| Compound | Space group | Method | Remark | Result |
|---|---|---|---|---|
| Ir₂Al₅ | P6₃/mmc, no. 194 | ML-r²SCAN | - | reflectance (λ = 450 nm) 45.8 % |
| Tl₂CdBr₄ | Pbam, no. 55 | ML-r2SCAN shifted to the HSE06 gap+SOC | - | predicted absorption onset relative to the band gap 0.319 eV |
| Ba₃RhAl₃Ir₂ | Pbcm, no. 57 | ML-r²SCAN | probably metallic, and in good metals electrons carry most of the heat | lower limit of lattice thermal conductivity 0.439 W/m·K |
| YGdCu2O2S2 | P1 | ML-r2SCAN shifted to the HSE06 gap | - | birefringence (λ = 589 nm) 0.126 |
| Ca₂MgBa | P4/mmm, no. 123 | ML-r²SCAN | - | ρ_calc 2.34 g/cm3 |
| CoLu₂IrO₈ | Cmmm, no. 65 | ML-r2SCAN+U | - | characteristic Debye temperature Θ 417 K |
| Zr₃Cu₄Si₄ | Immm, no. 71 | ML-r²SCAN | - | fraction of incident sunlight absorbed by an opaque specimen 48.6 % |
| Fe5Si3 on Si(001), with segregated Ge | - | ML-r2SCAN with HSE06 band edges | this method failed a lab check | barrier height ΦBp 0.56 eV |